Estimates for ideal, clean interfaces

pyrochlore Bi2Ru2O7(100) grown on TaN(10-11) (P-62m) by ML-estimated r²SCAN+rVV10 -> interfacial work of separation 2.19 J/m²
bcc Nb(111) grown on B2 PrMg(111) by ML-estimated r²SCAN+rVV10 -> interfacial work of separation 2.72 J/m²
hexagonal Be(10-11) grown on CsCl-type TmTl(111) by ML-estimated r²SCAN+rVV10 -> interfacial work of separation 2.2 J/m²
hexagonal Mo2GaC(0001) grown on cubic C(100) by ML-estimated r²SCAN+rVV10 (remark: this method failed a lab check: work of separation) -> interfacial work of separation 5.45 J/m²
P6/mmm ThNi2(0001) on P-3m1 Ag2F(10-10) by ML-estimated r²SCAN+rVV10 -> interfacial work of separation 3.59 J/m²
rhombohedral ZnTiO3(10-14) grown on orthorhombic Sr2SnS4(010) by ML-estimated r²SCAN+rVV10 -> interfacial work of separation 0.89 J/m²
rhombohedral Ni3C(01-12) grown on orthorhombic V3B4(001) by ML-estimated r²SCAN+rVV10 -> interfacial work of separation 5.05 J/m²
cubic ZnSe2(110) grown on rhombohedral Ca2PI(10-14) by ML-estimated r²SCAN+rVV10 -> interfacial work of separation 1.01 J/m²
tetragonal Mo5Ge3(101) grown on rhombohedral NdAlO3(10-14) by ML-estimated r²SCAN+rVV10 (remark: this method failed a lab check: work of separation) -> interfacial work of separation 1.69 J/m²
trigonal Ta2C(01-11) grown on cubic YPd3(110) by ML-estimated r²SCAN+rVV10 -> interfacial work of separation 3.43 J/m²
cubic TmAu(111) grown on bcc Cr(111) by ML-estimated r²SCAN+rVV10 -> interfacial work of separation 2.81 J/m²
Pb(111)/polar orthorhombic hafnia-structured ZrO2(100) interface by ML-estimated r²SCAN+rVV10 (remark: this method failed a lab check: a work of adhesion's change between two substrates) -> interfacial work of separation 0.45 J/m²
marcasite-type CuSe2(101) grown on cubic AuZn(100) by ML-estimated r²SCAN+rVV10 -> interfacial work of separation 1.68 J/m²
Fm-3m VH2(111) on Fm-3m CoSi2(110) by ML-estimated r²SCAN+rVV10 -> interfacial work of separation 2.73 J/m²
trigonal SiTe2(01-11) grown on cubic La(100) by ML-estimated r²SCAN+rVV10 -> interfacial work of separation 2.53 J/m²
Pnnm In4Se3(010) on Cmcm AgCuS(010) by ML-estimated r²SCAN+rVV10 -> interfacial work of separation 0.41 J/m²
orthorhombic AgCuS(100) grown on tetragonal SnO2(110) by ML-estimated r²SCAN+rVV10 -> interfacial work of separation 0.85 J/m²
C49 ZrSi2(010) grown on tetragonal HfSiS(001) by ML-estimated r²SCAN+rVV10 -> interfacial work of separation 2.5 J/m²
α-V3S(110) grown on tetragonal Ag2BaGeS4(001) by ML-estimated r²SCAN+rVV10 (remark: this method failed a lab check: work of separation) -> interfacial work of separation 1.45 J/m²
Al(001) on ZnF2(100) (rutile structure) by ML-estimated r²SCAN+rVV10 (remark: this method has passed no lab check, and failed one on pairs that react) -> interfacial work of separation 1.18 J/m²
fcc Co(111) grown on hexagonal WSe2(0001) by ML-estimated r²SCAN+rVV10 (remark: this method failed a lab check: work of separation) -> interfacial work of separation 0.92 J/m²
hexagonal PdTe(10-10) grown on double perovskite Ca3WO6(010) by ML-estimated r²SCAN+rVV10 (remark: this method failed a lab check: work of separation) -> interfacial work of separation 0.62 J/m²
Im-3m Mo(110) on I4/mmm Y2BiO2(103) by ML-estimated r²SCAN+rVV10 -> interfacial work of separation 2.24 J/m²
Pt(001)/BeAl2O4(100) interface by ML-estimated r²SCAN+rVV10 (remark: this method failed a lab check: a work of adhesion's change between two substrates) -> interfacial work of separation 1.85 J/m²
orthorhombic RuB2(100) grown on tetragonal Ba2ZnN2(101) by ML-estimated r²SCAN+rVV10 (remark: this method failed a lab check: work of separation) -> interfacial work of separation 0.94 J/m²
P21/m HfSe3(001) on R-3c LaAlO3(01-12) by ML-estimated r²SCAN+rVV10 -> interfacial work of separation 0.41 J/m²
Sn(100)/O-ended PdCoO2(0001) interface by ML-estimated r²SCAN+rVV10 (remark: this method has passed no lab check, and failed one on pairs that react) -> interfacial work of separation 2.57 J/m²
orthorhombic YGe3(010) grown on L12 VRh3(111) by ML-estimated r²SCAN+rVV10 -> interfacial work of separation 4.09 J/m²
trigonal TiSe2(0001) grown on hexagonal GaN(10-10) by ML-estimated r²SCAN+rVV10 (remark: this method failed a lab check: work of separation) -> interfacial work of separation 0.52 J/m²
hexagonal WC(10-10) grown on tetragonal MnF2(100) by ML-estimated r²SCAN+rVV10 (remark: this method failed a lab check: work of separation) -> interfacial work of separation 0.63 J/m²
P6/mmm ZrB2(10-11) on P6/mmm HfB2(0001) by ML-estimated r²SCAN+rVV10 -> interfacial work of separation 4.66 J/m²
hexagonal Sr(0001) grown on tetragonal Nb5Si3(100) by ML-estimated r²SCAN+rVV10 -> interfacial work of separation 1.88 J/m²